Crystal  Space group  Case  Theory  Surface energy per unit area [J/m^2]
Tb2MgIr2  C2/c  (101) surface  ML-r²SCAN  1.28
Ag<sub>4</sub>HgSi<sub>2</sub>Se<sub>7</sub>(11-1) slab  No. 9  -  ML-r2SCAN+rVV10  0.36
Zr<sub>3</sub>As(10-12) slab  No. 164  -  ML-r²SCAN  1.63
RbZnInTe<sub>3</sub>(130) slab  No. 63  -  ML-r2SCAN+rVV10  0.30
Rb<sub>2</sub>Mg<sub>2</sub>Te<sub>3</sub>S(100) slab  No. 65  -  ML-r2SCAN+rVV10  0.32
GaBiS3  I41/amd  (103) surface  ML-r²SCAN  0.27
Hf<sub>4</sub>OC<sub>2</sub>(20-21) slab  No. 194  -  ML-GGA-PBEsol  2.17
Sn<sub>3</sub>GeSb<sub>4</sub>Se<sub>12</sub>(001) slab  No. 10  -  ML-r2SCAN+rVV10  0.19